Estimates, from a fitted model

For each compound: ML-estimated C_33 [gigapascals]; ML-estimated thermal conductivity [W/(cm K)]; ML-estimated energy of formation [eV/atom]
K3CsCr2Se8: 26.6 0.0079 -0.90
YHO2: 159 0.0489 -2.92
LaMnS3: 121 0.0124 -1.74
In2S2.67Te0.33: 58 0.0125 -0.69
Lu6TeO12: 287 0.0281 -3.41
ZrAu: 221 0.369 -0.59
LiAs3: 54 0.0384 -0.27
molybdenum monocarbide: 818 1.30 -0.19
LaTiGaAs2O10: 166 0.0230 -2.40
AlGe2: 121 0.314 -0.05
Rb3GaSe3: 37.6 0.0074 -1.28
Zr9Si4Pt: 215 0.108 -0.87
Sb0.95P0.05: 46.9 0.109 -0.02
Li9AlN4: 151 0.0455 -0.69
CeTiIn5: 127 0.188 -0.40
Li3NaCr2O8: 90 0.0271 -2.06